Estimated by a model fitted to DFT

film of ZrGe₂(010) [Cmcm] on LuIr₂(111) [Fd3̄m]
functional: surrogate r2SCAN+rVV10
work of separation (WoS): 3.8 J m⁻²

film of Mo₂N(001) [I4₁/amd] on PbSe(110) [Fm3̄m]
functional: surrogate r2SCAN+rVV10
remark: this method failed a lab check: work of separation
work of separation (WoS): 1.6 J m⁻²

film of ZnTiO₃(101̄4) [R3̄] on CsBr(110) [Pm3̄m]
functional: surrogate r2SCAN+rVV10
work of separation (WoS): 0.4 J m⁻²

film of WC(112̄0) [P6̄m2] on PdSi(011) [Pnma]
functional: surrogate r2SCAN+rVV10
work of separation (WoS): 3 J m⁻²

film of TiAl(101) [P4/mmm] on Cr(100) [Im3̄m]
functional: surrogate r2SCAN+rVV10
work of separation (WoS): 3.1 J m⁻²

film of Ti₂GaN(0001) [P6₃/mmc] on HfO₂(100) [Pca2₁]
functional: surrogate r2SCAN+rVV10
remark: this method failed a lab check: work of separation
work of separation (WoS): 3.1 J m⁻²

Im-3m W(111) on P-3m1 SnSe2(0001)
functional: surrogate r2SCAN+rVV10
remark: this method failed a lab check: work of separation
work of separation (WoS): 3 J m⁻²

I-42d CuGaS2(101) on I-42d AgGaS2(110)
functional: surrogate r2SCAN+rVV10
work of separation (WoS): 0.5 J m⁻²